These calculated values have been blurred a little, so none is exact

Within approximate HSE06, one Ga atom in place of a host Al atom next to one Hf atom in place of a host Al atom in alpha-Al2O3 [R-3c] (remark: some electrons of Ga_Al–Hf_Al(-3) may be the host's own; some electrons of Ga_Al(-2) may be the host's own) is found to have a pair binding energy (Ga_Al(-2) + Hf_Al(-1) → Ga_Al–Hf_Al(-3)) of 0.99 eV.
Within approximate HSE06, a nearest-neighbor pair of a vacancy on the silicon site and germanium on the silicon site in 4H-SiC (remark: Ge_Si–v_Si can rearrange into a lower defect; v_Si can rearrange into a lower defect) is found to have a binding energy of the complex formed via Ge_Si(0) + v_Si(-1) → Ge_Si–v_Si(-1) of -0.15 eV.
Within approximate HSE06, the Nb_Zr-Si_Zr complex in monoclinic ZrO2 (remark: some electrons of Si_Zr(-2) may be the host's own) is found to have an energy lowering upon pairing, Nb_Zr(-1) + Si_Zr(-2) → Nb_Zr–Si_Zr(-3) of 0.06 eV.
Within approximate HSE06, B on Si's site next to a vacancy of O in quartz (SiO2) [P3221] is found to have a binding energy associated with B_Si(-1) + v_O(0) → B_Si–v_O(-1) of -0.91 eV.